* RhSbS in P213, No. 198, S hopping between interstitial positions, path: the easiest: ML-r2SCAN on a learned potential's paths Em 0.89 eV